Within ML-r2SCAN+rVV10, AsH₄I in No. 129 is found to have a valence-band density-of-states effective mass of 3.41 mₑ.
Within ML-r²SCAN, Ni₂Rh in No. 227 is found to have a maximum local magnetic moment of 0.89 Bohr magnetons.
Within ML-r2SCAN+U, Sr₂TlV₂O₇ in No. 139 is found to have a plasma frequency along the direction where it is lowest of 0.04 eV.
Within ML-r2SCAN+rVV10, amorphous K58Zr42 oxynitride with 20% N (remark: a learned potential made the glass) is found to have a mean cationic coordination number ⟨CN⟩ of 5.64.